Estimated by a model fitted to DFT

| compound | space group | system | functional | remark | result |
|---|---|---|---|---|---|
| zinc-blende GaAs | - | N in place of one As atom beside substitutional Ag on the Ga sublattice | ML-estimated HSE06 | shallow levels aren't counted | transition level above valence band (-1/-2) 0.55 eV |
| crystalline InGaZnO4, with Ga and Zn ordered in rows | - | Ag on Ga's site next to Te on O's site | ML-estimated HSE06 | shallow levels aren't counted | transition level above valence band (+2/0) 1.34 eV |
| α-quartz SiO2 | - | Nb on the Si sublattice immediately neighbouring the Na_i defect | surrogate HSE06 | shallow levels aren't counted | +2/+1 ionization level above the VBM 3.43 eV |
| rutile TiO2 | P42/mnm | single S atom replacing O adjacent to a single Be atom replacing Ti | ML-HSE06 | shallow levels aren't counted | +6/+4 thermodynamic level (from VBM) 1.02 eV |
| m-ZrO2 | - | Y occupying one Zr site immediately neighbouring one Ba atom in place of a host Zr atom | ML-HSE06 | shallow levels aren't counted | ε(+2/+1) above the valence band maximum 0.31 eV |
| wurtzite AlN | - | Mn on Al's site next to Si on N's site | estimated HSE06 | shallow levels aren't counted | transition level for -1/-2 relative to the VBM 3.93 eV |
| cuprite Cu2O | - | 1NN complex of an empty Cu lattice site with C occupying one O site | surrogate HSE06 | shallow levels aren't counted | transition level above valence band (+1/0) 0.59 eV |
| diamond | - | O_C-C_i complex | surrogate HSE06 | shallow levels aren't counted | (+2/+1) level measured from the valence band maximum 0.31 eV |